Q: What does ML-r²SCAN+U+rVV10 give for monoclinic NaUI$_{6}$ (space group C2)?
A: The m$_{h}$ is 2.6 m₀.

Task: estimate the ML-DFT (r2SCAN) result for monoclinic Th$_{2}$Tc$_{2}$C$_{3}$ (space group C2/m).
Answer: estimated bandgap 0.0 eV

Task: estimate the ML-r²SCAN+rVV10 result for tetragonal MgHg$_{4}$Zn$_{3}$S$_{8}$ (space group P$\bar{4}$).
Answer: direction-averaged phonon thermal conductivity of the isotopically pure crystal at 300 K from the Boltzmann transport equation with r2SCAN 0.9 W m⁻¹ K⁻¹

Q: What does an ML model of the study of adsorption in HSE06 (starting from r²SCAN's structures) give for the (001) surface of ZrIr2P2 (space group I4/mmm)?
A: The energy of adsorption of NH$_{3}$ from the Heyd–Scuseria–Ernzerhof (HSE06) functional is -1.0 eV.

Q: What does ML-r²SCAN+rVV10 give for melt-quenched amorphous 62.1SiO$_{2}$-26.9P$_{2}$O$_{5}$-11Al$_{2}$O$_{3}$ (mol%) (remark: a learned potential made the glass)?
A: The energy of formation from the elements is -2.7 eV/atom.

Q: What does ML-r²SCAN with HSE06 band edges give for Ga vacancy in AgGaS2 (space group I-42d) (remark: further charges may be stable)?
A: The (0/+1) charge transition level above the VBM is 0.6 eV.

Task: estimate the ML-r²SCAN+rVV10 with HSE06 band edges result for Fe(110) on InTaO4(010) (wolframite structure).
Answer: n-type Schottky barrier 1.4 eV

Q: What does ML-r²SCAN+U+rVV10 give for monoclinic TlMnVCl$_{6}$ (space group P2$_{1}$/m)?
A: The electron band mass is 6 m₀.

Q: What does an ML model of the study of adsorption in HSE06 (starting from r²SCAN's structures) give for trigonal Cu$_{4}$ZnMo$_{5}$(11$\bar{2}$0) surface (space group P$\bar{3}$m1)?
A: The adsorption energy E$_{ads}$ of Cl at the HSE06 level is -2.0 eV.

Q: What does ML-DFT (r2SCAN) give for cubic Co$_{3}$RuSn$_{4}$ (space group Im$\bar{3}$m)?
A: The E$_{f}$ is 0.1 eV/atom.

Q: What does ML-hybrid DFT (HSE06) give for V$_{Ca}$ in monoclinic Ca$_{2}$Sc$_{2}$(La$_{2}$O$_{5}$)(LaO$_{3}$)$_{2}$ (space group C2/c) (remark: further charges may be stable)?
A: The (−1/0) charge transition level above the VBM is 0.9 eV.

Task: estimate the ML-DFT (r2SCAN) result for monoclinic Ba$_{2}$UAs$_{3}$(010) surface (space group C2/m).
Answer: ionisation energy 3.3 eV

Q: What does ML-r²SCAN+rVV10 give for monoclinic Tl$_{2}$Mg$_{3}$Cl$_{8}$ (space group C2/m)?
A: The E$_{f}$ is -1.9 eV/atom.

Task: estimate the ML-DFT (r2SCAN) result for Y3AgF10 (space group Fm-3m).
Answer: E$_{f}$ -3.9 eV/atom

Q: What does ML-r²SCAN+rVV10 give for the Ti$_{2}$CCl$_{2}$/ML ZrS$_{3}$ junction?
A: The unrelaxed work of separation W$_{sep}$ is 0.3 J/m^2.

Task: estimate the ML-r²SCAN+rVV10 result for melt-quenched amorphous C$_{95}$Ti$_{5}$ (3.450 g/cc) (remark: a learned potential made the glass).
Answer: energy of formation from the elements 0.6 eV/atom

Task: estimate the ML-hybrid DFT (HSE06) result for O$_{i}$ in monoclinic C$_{19}$H$_{16}$O (space group Cc) (remark: further charges may be stable).
Answer: (0/+1) charge transition level above the VBM 0.2 eV

Task: estimate the ML-DFT (r2SCAN) result for cubic Fr$_{2}$RbCrH$_{6}$ (space group Fm$\bar{3}$m).
Answer: electron band mass 0.9 m₀

Q: What does ML-DFT (LDA) give for orthorhombic Mn$_{2}$Rh$_{3}$Sn (space group Cmmm)?
A: The E$_{f}$ is -0.2 eV/atom.

Task: estimate the ML-r²SCAN+rVV10 result for Na(H2SeO3)(HSeO3) (space group P21/c).
Answer: bulk modulus B 27 GPa

Task: estimate the ML-hybrid DFT (HSE06) result for V$_{P}$ in monoclinic Zn$_{2}$Si$_{2}$AsP$_{3}$ (space group C2) (remark: further charges may be stable).
Answer: (−1/0) charge transition level above the VBM 1.1 eV

Task: estimate the ML-DFT (r2SCAN) result for a Mn$_{3}$Hf gate on ZrO$_{2}$ (remark: a learned potential made the glass; this method failed a lab check).
Answer: gate electrode EWF 3.9 eV

Task: estimate the ML-r²SCAN+rVV10 result for trigonal Li$_{3}$Y$_{2}$ScTe$_{3}$Se$_{3}$ (space group P3m1) (absolute temperature 300 K).
Answer: isotopically pure lattice thermal conductivity 5 W m⁻¹ K⁻¹

Q: What does ML-DFT (r2SCAN) give for a Lu$_{3}$Rh gate on HfSiO$_{4}$ (remark: a learned potential made the glass; this method failed a lab check)?
A: The gate electrode EWF is 3.7 eV.

Task: estimate the ML-r²SCAN+rVV10 result for amorphous Zr62C17Al13Ti8 oxide (remark: a learned potential made the glass).
Answer: energy of formation from the elements -3.3 eV/atom

Task: estimate the ML-DFT (r2SCAN) result for K in Mo at 750 K.
Answer: Gibbs free energy of grain boundary segregation -2.3 eV

Q: What does ML-DFT (r2SCAN) give for one scandium and one iridium atom with their lattice sites swapped in hexagonal Y$_{4}$ScIr$_{5}$ (space group P$\bar{6}$2m) (charge: 0)?
A: The close anti-site pair energy is 1.9 eV.

Q: What does ML-DFT (r2SCAN) give for tetragonal ZrCoAl$_{2}$ (space group P4/mmm)?
A: The bulk modulus B is 132 GPa.

Task: estimate the ML-DD-r²SCANH with spin-orbit coupling result for Na2BeSiSe2S2 (space group C2).
Answer: estimated bandgap 4.6 eV

Task: estimate the ML-PBEsol with spin–orbit coupling result for cubic SrNiGa (space group P2$_{1}$3).
Answer: intrinsic resistivity at 300 K 40 μΩ-cm

Q: What does ML-DFT (r2SCAN) give for rhombohedral ThOBr$_{2}$ (space group R3m) (absolute temperature 300 K)?
A: The isotopically pure lattice thermal conductivity is 6 W m⁻¹ K⁻¹.

Q: What does ML-r²SCAN+rVV10 give for melt-quenched amorphous 68.4HfO$_{2}$-20.4Sc$_{2}$O$_{3}$-11.2La$_{2}$O$_{3}$ (mol%) (remark: a learned potential made the glass)?
A: The energy of formation from the elements is -3.8 eV/atom.